# Predictions of a model fitted to DFT for real and hypothetical materials

Formula & Symmetry & Functional & Result \\
\hline
UCu$_{3}$Cl$_{4}$ & P$\bar{4}$3m & ML-r2SCAN & electronic part of the relative permittivity at the r²SCAN level 5.52 \\
PdCs$_{2}$Se$_{2}$ & Immm & ML-r2SCAN & electronic part of the relative permittivity at the r²SCAN level 5.90 \\
lanthanum fluoride selenide & P4/nmm & ML-r2SCAN & electronic part of the relative permittivity at the r²SCAN level 5.81 \\
La$_{3}$Li$_{9}$Sb$_{2}$As$_{4}$ & C2/m & ML-r2SCANh & optical permittivity ε$_{opt}$ 9.7 \\
In$_{2}$Mg$_{2}$S$_{5}$ & P$\bar{3}$m1 & ML-HSE06 & optical permittivity ε$_{opt}$ 5.09 \\
aluminum molybdate & Pbcn & ML-HSE06 & optical permittivity ε$_{opt}$ 2.93 \\
Fe$_{2}$LuScO$_{6}$ & C2/c & ML-HSE06 & optical permittivity ε$_{opt}$ 4.26 \\
CaSnV$_{2}$O$_{8}$ & C2/m & ML-HSE06 & optical permittivity ε$_{opt}$ 3.37 \\
NiCdSi$_{2}$P$_{4}$ & I$\bar{4}$ & ML-r2SCAN & electronic part of the relative permittivity at the r²SCAN level 14.6 \\
ZnTa2O5 & C2/c & ML-HSE06 & optical permittivity ε$_{opt}$ 6.66 \\
SnCu$_{2}$Tl$_{3}$BTe$_{5}$ & P2$_{1}$/m & ML-HSE06 & optical permittivity ε$_{opt}$ 13.0 \\
MgAgYTe$_{3}$ & P2$_{1}$/m & ML-HSE06 & optical permittivity ε$_{opt}$ 8.8 \\